Estimates for ideal, clean interfaces

formula & theory & remark & W$_{sep}$ [J m-2] \\
\hline
body-centered cubic Mo(110)/hexagonal Hf$_{5}$Ge$_{3}$(0001) interface & ML-r²SCAN+rVV10 & - & 4.08 \\
I-4 Zr3Te(110) on Fd-3m Mg2GeO4(110) & ML-r²SCAN+rVV10 & this method failed a lab check: work of separation & 3.08 \\
cubic TiC(100)/hexagonal Ru(0001) interface & ML-r²SCAN+rVV10 & - & 3.76 \\
B2 NdCd(100)/face-centered cubic Pd(100) interface & ML-r²SCAN+rVV10 & - & 4.62 \\
defect chalcopyrite ZnIn$_{2}$Se$_{4}$(100)/tetragonal AgAlS$_{2}$(101) interface & ML-r²SCAN+rVV10 & - & 0.67 \\
tetragonal MnPd(110)/monoclinic BaTi$_{2}$O$_{5}$(10$\bar{1}$) interface & ML-r²SCAN+rVV10 & this method failed a lab check: work of separation & 1.42 \\
chalcopyrite AgGaTe$_{2}$(110)/TiO$_{2}$(100) [P4$_{2}$/mnm] interface & ML-r²SCAN+rVV10 & - & 0.48 \\
hexagonal Zr$_{5}$Si$_{3}$(10$\bar{1}$0)/orthorhombic K$_{2}$PtS$_{2}$(001) interface & ML-r²SCAN+rVV10 & this method failed a lab check: work of separation & 0.43 \\
orthorhombic CaTi$_{2}$O$_{4}$(021)/cubic FeNi$_{3}$(110) interface & ML-r²SCAN+rVV10 & - & 3.6 \\
tetragonal TiAl$_{3}$(112)/orthorhombic perovskite YScO$_{3}$(110) interface & ML-r²SCAN+rVV10 & this method failed a lab check: work of separation & 1.65 \\
Ag(001) coating on orthorhombic perovskite-type YAlO$_{3}$(100) & ML-r²SCAN+rVV10 & this method failed a lab check: a work of adhesion's change between two substrates & 0.93 \\
trigonal Rb$_{2}$PtC$_{2}$(10$\bar{1}$0)/layered perovskite Ca$_{3}$Ti$_{2}$O$_{7}$(110) interface & ML-r²SCAN+rVV10 & - & 0.75 \\
P42/mnm ZnF2(100) on I-42d CuAlS2(101) & ML-r²SCAN+rVV10 & - & 1.28 \\
P6/mmm YGa2(11-20) on C2/m Ni3Sn4(20-1) & ML-r²SCAN+rVV10 & - & 2.21 \\
cubic CsH(100)/tetragonal CdZnTe$_{2}$(001) [zincblende (100)] interface & ML-r²SCAN+rVV10 & - & 0.76 \\
trigonal Sc$_{2}$C(0001)/rhombohedral NaYS$_{2}$(10$\bar{1}$4) interface & ML-r²SCAN+rVV10 & this method failed a lab check: work of separation & 1.1 \\